Estimated by a model fitted to DFT

When a Lu–Be defect pair (Lu_Hf–Be_i) in monoclinic hafnium oxide (space group P21/c) is calculated with ML-estimated hybrid DFT (HSE06), the binding energy of the complex (energy released on pairing) for neutral defects is 3.79 eV.